Estimates for ideal, clean interfaces

compound  method  remark  work of separation [J/m2]
α-Ti$_{3}$SiC$_{2}$ (0001) on hexagonal TaB$_{2}$ (10$\bar{1}$2)  ML-r²SCAN+rVV10  -  4.3
monoclinic CoGe (100) on α-Bi$_{2}$Ti$_{4}$O$_{11}$ (100)  ML-r²SCAN+rVV10  this method failed a lab check: work of separation  0.5
tetragonal CoPt (101) on X$_{1}$-La$_{2}$SiO$_{5}$ (010)  ML-r²SCAN+rVV10  this method failed a lab check: work of separation  1.1
cubic ScS (100) on hexagonal Mg (10$\bar{1}$0)  ML-r²SCAN+rVV10  -  0.8
CsCl-type SmRh (111) on orthorhombic PbO (100)  ML-r²SCAN+rVV10  this method failed a lab check: work of separation  1.2
hexagonal Zr$_{5}$Si$_{3}$ (10$\bar{1}$0) on hexagonal Zr$_{5}$Al$_{3}$C (10$\bar{1}$0)  ML-r²SCAN+rVV10  -  4.1
Pa-3 PdAs2(100) on Fm-3m Au(100)  ML-r²SCAN+rVV10  -  2
chalcopyrite CaGeN$_{2}$ (110) on X$_{1}$-La$_{2}$SiO$_{5}$ (100)  ML-r²SCAN+rVV10  -  1.4
cubic YIr$_{2}$ (100) on skutterudite IrAs$_{3}$ (100)  ML-r²SCAN+rVV10  this method failed a lab check: work of separation  2.9
Im-3m Cs(110) on R-3 MnTiO3(0001)  ML-r²SCAN+rVV10  this method failed a lab check: work of separation  1
Im-3m W(100) on Pnma BaCl2(100)  ML-r²SCAN+rVV10  this method failed a lab check: work of separation  1
cubic MgPd (110) on tetragonal Pd$_{4}$Se (001)  ML-r²SCAN+rVV10  -  3.1
cubic BaSnO$_{3}$ (100) on fluorite CaF$_{2}$ (110)  ML-r²SCAN+rVV10  -  1
cubic Nb$_{3}$Pt (111) on wurtz-stannite Cu$_{2}$HgSiS$_{4}$ (010)  ML-r²SCAN+rVV10  this method failed a lab check: work of separation  2.8
TiSi$_{2}$ (010) [Cmcm] on cubic LaPb$_{3}$ (111)  ML-r²SCAN+rVV10  -  2
cubic MgAg (110) on delafossite CuCrO$_{2}$ (1$\bar{1}$02)  ML-r²SCAN+rVV10  this method failed a lab check: work of separation  1.3
P4/mbm Nb3B2(110) on P42/nmc ZrO2(100)  ML-r²SCAN+rVV10  this method failed a lab check: work of separation  2.2
Im-3m Mo(111) on I4/mcm W2B(101)  ML-r²SCAN+rVV10  -  5.4
tetragonal Nb$_{3}$Si (100) on B2 YAg (110)  ML-r²SCAN+rVV10  -  2.8
rhombohedral RbLuSe$_{2}$ (11$\bar{2}$0) on orthorhombic SrSi$_{6}$N$_{8}$ (010)  ML-r²SCAN+rVV10  -  0.8
rock-salt InTe (110) on monoclinic NbSe$_{3}$ (001)  ML-r²SCAN+rVV10  -  0.5
tetragonal CuGaSe$_{2}$ (103) on orthorhombic Sr$_{2}$Sn (100)  ML-r²SCAN+rVV10  -  1.5
MAX-phase Ti$_{2}$AlN (0001) on orthorhombic LiC (112)  ML-r²SCAN+rVV10  this method failed a lab check: work of separation  2.8
orthorhombic Zr$_{3}$AlN (021) on fcc Cu (111)  ML-r²SCAN+rVV10  -  3.5
δ-NbN (100) on rhombohedral NiBr$_{2}$ (0001)  ML-r²SCAN+rVV10  this method failed a lab check: work of separation  0.5
Y (0001) on ScPO$_{4}$ (100) (zircon structure)  ML-r²SCAN+rVV10  this method failed a lab check: a work of adhesion's change between two substrates  1.4
P21/m MoTe2(001) on R-3 Y6WO12(11-20)  ML-r²SCAN+rVV10  this method failed a lab check: work of separation  0.5
cubic YMg (110) on cubic NaCl (100)  ML-r²SCAN+rVV10  this method failed a lab check: work of separation  0.3
hexagonal Nb$_{3}$Se$_{4}$ (10$\bar{1}$0) on cubic BaSe (100)  ML-r²SCAN+rVV10  this method failed a lab check: work of separation  0.8
Pm-3m Ni3Ge(111) on Pm-3m YPd3(111)  ML-r²SCAN+rVV10  -  3.2
perovskite LaLuO$_{3}$ (100) on cubic MgAl$_{2}$O$_{4}$ (110)  ML-r²SCAN+rVV10  -  2.8
β-Ta$_{2}$N (0001) on pyrite-type RuTe$_{2}$ (111)  ML-r²SCAN+rVV10  this method failed a lab check: work of separation  3.4